Surrogate-model predictions for materials that may not exist (not first-principles results):

* InAlF5 (space group Cmc21): ML-r2SCAN+rVV10 estimated bandgap 2.72 eV
* Gd6In3As2PO21 (space group P-3m1): ML-DFT (r2SCAN) valence-band hole effective mass 4.4 m_e
* C10H12Se4 (space group P2_1/c): ML-HSE06+D3 estimated bandgap 3.41 eV
* YZn2MoO6 (space group I4_1/acd): ML-DFT (r2SCAN) estimated bandgap 0.49 eV
* KAl2GeAs (space group P6_3mc), (11-20)-oriented surface: ML-r2SCAN+rVV10 E_surf 0.73 J/m^2
* potassium fluorotantalate (K2TaF7) (space group P2_1/c): ML-DFT (r2SCAN) electron band mass 29 m_e
* Li2LaCeSe4 (space group P2/m): ML-r2SCAN+rVV10 valence-band hole effective mass 19.5 m_e
* ML SnS supported on HfN(100): ML-r2SCAN+rVV10 ideal work of separation (unrelaxed) 1.93 J/m^2
* amorphous Ge29In15S39Te17: ML-r2SCAN+rVV10 (remark: a learned potential made the glass) mass density (ρ) 4.52 g/cm^3
* NaTlB2Cl8 (space group Cc): ML-r2SCAN+rVV10 bulk modulus B 13.4 GPa
* MnCr3O6 (space group P2_1), (001)-oriented surface, from the bulk band edges: ML-hybrid DFT (HSE06) ionisation energy 5.89 eV
* Co2Rh3Ni3 (space group Immm): ML-DFT (r2SCAN) E_form 0.02 eV/atom
* ZrCu5/AlN(0001) contact: ML-r2SCAN with HSE06 band edges (remark: this method failed a lab check) electron barrier height 2.75 eV
* B3SbAsP (space group P1), (310)-oriented surface, from the bulk band edges: ML-r2SCAN+rVV10 ionisation energy 5.00 eV
* V3Sn (space group Pm-3n), Sn–V antisite pair, charge: 0: ML-DFT (r2SCAN) defect formation energy E_form of a closely spaced antisite pair 1.67 eV
* melt-quenched amorphous aluminum titanium silicon oxide (Al0.37Ti0.34Si0.29O1.815): ML-r2SCAN with HSE06's shift (remark: a learned potential made the glass; this method failed a lab check) estimated Tauc gap 4.41 eV
* Cr3Al/a-SiO2 interface: ML-DFT (r2SCAN) (remark: a learned potential made the glass) work of separation W_sep without relaxation 0.97 J/m^2
* ZnSi13Ni6Ag14Au2 (space group Cmmm), (100)-oriented surface: ML-DFT (r2SCAN) work function Φ 4.52 eV
* ML BiOCl supported on Rh(111): ML-r2SCAN+rVV10 ideal work of separation (unrelaxed) 0.57 J/m^2
* Ca4NpN5 (space group I4/m): ML-DFT (r2SCAN) E_form -1.35 eV/atom
* SrS2(001) covered by CuSe2(101): ML-r2SCAN+rVV10 with HSE06 band edges (remark: this method failed a lab check) electron barrier height 1.75 eV
* melt-quenched amorphous As-Se-Te-Sb (29 at.% Se, 17 at.% Te and 5 at.% Sb, balance As): an ML model of a learned potential mass density (ρ) 4.75 g/cm^3
* BaSr13Ca8La14Co14 (space group Cmmm): ML-DFT (r2SCAN) estimated bandgap 0.00 eV
* Ga3AlO6 (space group R-3), oxygen-site fluorine, at the chemical potential limit most favorable to the defect: ML-r2SCAN with HSE06 band edges (remark: further charges may be stable) formation energy (E_F = E_g/2) -0.37 eV
* Lu3Ga5O12 (space group Ia-3d), interstitial Ga: ML-hybrid DFT (HSE06) (remark: further charges may be stable) (1+/0) CTL above the VBM 5.34 eV
* indium titanate (In2TiO5) (space group Cmcm), (110)-oriented surface: ML-r2SCAN+rVV10 ionisation energy 6.71 eV
* I-42d AgAlS2(110) on Pmc21 ScAlN2(010) [wurtzite (10-10)], fit 2: ML-r2SCAN+rVV10 (remark: this method failed a lab check) ideal work of separation 1.70 J/m^2
* potassium hexafluoroarsenate (KAsF6) (space group R-3m), arsenic-site nitrogen: ML-r2SCAN with HSE06 band edges (remark: further charges may be stable) (0/1-) CTL above the VBM 4.89 eV
* ScZn3Cu (space group Cmcm): ML-DFT (r2SCAN) estimated bandgap 0.00 eV
* Ca3Mg2Te3 (space group P6_3/mcm): ML-DFT (r2SCAN) Drude plasma energy ħΩ_p 1.73 eV
* ML MoS2 supported on Rh(111): ML-r2SCAN+rVV10 with HSE06 band edges (remark: this method failed a lab check) electron barrier height 0.86 eV
* Os(0001) coating on TiO2(101) (anatase type): ML-r2SCAN+rVV10 with HSE06 band edges electron barrier height 0.32 eV